Sr6CdHfLa6O18 (space group R-3, no. 148) / ML-r2SCANh (remark: without LO-TO splitting) / highest phonon wavenumber at q = 0 (without LO–TO splitting): 608 cm^-1
URb2ICl3O2 (space group P2, no. 3) / ML-r2SCANh (remark: without LO-TO splitting) / highest phonon wavenumber at q = 0 (without LO–TO splitting): 884 cm^-1
HgSb2O6 (space group P-31m, no. 162) / ML-r²SCAN (remark: without LO-TO splitting) / highest phonon wavenumber at q = 0 (without LO–TO splitting): 662 cm^-1
Ta2Zr2Ca3Te12 (space group P-1, no. 2) / ML-r²SCAN (remark: without LO-TO splitting) / highest phonon wavenumber at q = 0 (without LO–TO splitting): 232 cm^-1
Zn2La3Sb3O14 (space group P-42m, no. 111) / ML-r2SCANh (remark: without LO-TO splitting) / highest phonon wavenumber at q = 0 (without LO–TO splitting): 755 cm^-1
Fe2ZnSiTeSe3 (space group Cm) / ML-r2SCANh (remark: without LO-TO splitting) / highest phonon wavenumber at q = 0 (without LO–TO splitting): 395 cm^-1
SrAl2Se2S2 (space group R3m) / ML-r2SCAN+rVV10 (remark: without LO-TO splitting) / highest phonon wavenumber at q = 0 (without LO–TO splitting): 518 cm^-1
Gd2O2S (space group P-3m1, no. 164) / ML-r2SCANh (remark: without LO-TO splitting) / highest phonon wavenumber at q = 0 (without LO–TO splitting): 451 cm^-1